crystal & space group & method & birefringence at 589 nm \\
\hline
K2Sr2GdO6 & C2/m & ML-r2SCAN shifted to the HSE06 gap & 0.7 \\
NbO2Cl & Pnma & ML-r2SCAN shifted to the HSE06 gap & 0.15 \\
HgZn(OCN)$_4$ & I$\bar{4}$, tetragonal & ML-r2SCAN shifted to the HSE06 gap & 0.17 \\
Fe$_2$S$_3$ & R$\bar{3}$, rhombohedral & ML-r2SCAN+U shifted to the HSE06 gap & 0.5 \\